Values estimated by a neural network for known or invented materials (not calculations):

| formula | symmetry | case | functional | migration energy [eV] |
|---|---|---|---|---|
| orthorhombic KMnN₂ | No. 64 | vacancy-mediated nitrogen self-diffusion, path: the easiest | ML-r2SCAN on a learned potential's paths | 1.10 |
| hexagonal ZnMoN₂ | No. 194 | vacancy-mediated zinc self-diffusion, ion charge: 2, path: the easiest | ML-HSE06 on a learned potential's paths | 0.99 |